Properties predicted by machine learning (not simulated directly)

1. 1L-BiOBr/Pb(111) interface: ML-r2SCAN+rVV10 with HSE06 band edges (remark: this method failed a lab check) n-type Schottky barrier -0.43 eV
2. non-crystalline Co-P (50 at.% P, balance Co, mass density 2.652 g cm⁻³): ML-r2SCAN+rVV10 (remark: a learned potential made the glass) formation energy E_f -0.22 eV/atom